ordered Hf1.5Ti0.5N in Pm by ML-DFT-r2SCAN -> formation energy -1.4 eV per atom